Estimates, from a fitted model

For each compound: ML-estimated refractive index; ML-estimated band gap [eV]; ML-estimated Debye temperature [K]; ML-estimated formation enthalpy [eV/atom]
BaGe3KNdO9 is 1.75, 4.60, 367, -2.57
AuC2CsN2 is 1.67, 3.81, 133, 0.00
Al2B3KO12Zn4 is 1.66, 4.06, 481, -2.55
Ca4O7PSb [P63mc] is 1.83, 4.01, 405, -2.97
ZnWSe4 is 3.06, 1.13, 184, -0.45
Lu3O14Pr3Sc2Te is 2.09, 3.85, 398, -3.49
Ge2Nd4O9Se is 2.08, 3.45, 381, -3.07
Al2Ge2O8Sr is 1.63, 5.65, 428, -2.81
Pb0.589Cd0.2745Zn0.0175Sr0.119F2 is 1.70, 5.35, 237, -2.57
CaF6Rb2Sn is 1.53, 5.23, 258, -3.12
C2CaRb2S6 is 1.91, 3.70, 207, -0.94
O12PrSc6Y is 2.07, 5.63, 608, -3.90
SbH6NO4 is 1.65, 4.34, 299, -0.90
ErO3Sc is 2.07, 5.87, 512, -3.94
Br6N4Si is 1.82, 3.39, 116, -0.26
Zn0.04Mg0.96F2 is 1.38, 11.78, 611, -3.86
W0.01Te0.99O2 is 2.29, 3.54, 235, -1.13
Sr3N0.92O0.06I0.75Sb0.25 [Pm-3m] is 2.66, 1.22, 231, -1.12
CoGeF6 is 1.46, 4.75, 386, -2.55
KO5TiV is 2.03, 2.42, 464, -2.77
Cl6K2Si is 1.63, 5.40, 198, -1.83
Ca6Al2Ge3O15 is 1.75, 5.66, 506, -3.01
As2BeNa4 is 2.50, 1.56, 270, -0.49
ClHo3Ir2O8 is 2.28, 1.05, 317, -2.49
Sr3GaHO4 [I4/mcm] is 1.88, 4.44, 366, -2.54
Cs6O18Se2W3 is 1.71, 4.19, 186, -1.94
Mn3O7Si2 is 1.77, 5.14, 545, -2.64
Ba6Tl6SbBr21 is 2.01, 3.19, 129, -1.70
NH4ZnF3 is 1.46, 7.06, 387, -1.49
Br4H8N2Pd is 1.88, 1.89, 189, -0.51
Co2Cs2O12S3 is 1.60, 3.92, 307, -1.76
Cl14Nd2O2V is 1.88, 2.20, 172, -1.55